Task: estimate the ML-r²SCAN+rVV10 result for monolayer MoTe2 on Ni(100).
Answer: unrelaxed W_sep 1.54 J/m^2

Q: What does ML-HSE06 hybrid DFT give for NiTa2O6(O2) in F222?
A: The estimated band-gap energy is 1.99 eV.

Task: estimate the ML-r2SCAN meta-GGA result for SiO2/HfO2 (amorphous, oxide dipole layer with Ra/Po = 75/25) (remark: a learned potential made the glass; this method failed a lab check; the HfO2 is largely crystalline).
Answer: shift in threshold voltage -1.387 V

Q: What does ML-HSE06 with spin–orbit coupling give for the interface of InGaAs (In content 68.75%) with GaAs, (001) orientation, at the in-plane lattice constant of In0.5Al0.5P (remark: this method failed a lab check)?
A: The valence band offset Ev(first layer) − Ev(second layer) is 0.23 eV.

Q: What does ML-r²SCAN+rVV10 with HSE06 band edges give for a HfSi2 (001)/Ba4Sb2O (101) Schottky contact (remark: this method failed a lab check)?
A: The electron injection barrier is 0.46 eV.

Task: estimate the ML-r2SCAN meta-GGA result for Cs2Sr3SnH4Cl14 in I4/mmm.
Answer: formation energy from the elements -1.85 eV per atom

Task: estimate the ML-HSE06 hybrid DFT result for Co3B7O13I in R3c.
Answer: ε_inf 3.42

Task: estimate the ML-r²SCAN+rVV10 result for Sc2SeS2(010) surface in C2/m.
Answer: E_surf 0.66 J/m^2

Task: estimate the ML-r²SCAN+rVV10 result for two-layer CuTe2Cl (remark: this method failed a lab check).
Answer: work of separation 0.329 J/m^2

Q: What does ML-r2SCAN meta-GGA give for K5NpAg3GeO11(01-1) surface in P-1?
A: The ionization potential is 3.93 eV.

Task: estimate the ML-r²SCAN+rVV10 result for amorphous tantalum titanium tellurium niobium oxide (Ta0.52Ti0.29Te0.12Nb0.07O2.295) (remark: a learned potential made the glass).
Answer: Young's modulus E 89 GPa

Q: What does ML-r2SCAN meta-GGA give for Pd3Pt2Ba4(01-11) surface in P-3m1?
A: The work function φ is 2.34 eV.

Q: What does ML-BEEF-vdW, on RPBE's structures give for Al2PdGa(112) surface in I4/mmm?
A: The E_ads(O) from BEEF-vdW is -1.40 eV.

Q: What does ML-r2SCAN meta-GGA give for CeNCl in P4/nmm?
A: The total (electronic + ionic) dielectric constant is 29.7.

Task: estimate the ML-r²SCAN+rVV10 result for amorphous Si88Mg12 oxide (remark: a learned potential made the glass).
Answer: Young's modulus E 71 GPa

Task: estimate the ML-r²SCAN+rVV10 result for BaHI (001) covered by cubic C (100) (remark: this method failed a lab check).
Answer: work of separation 0.28 J/m^2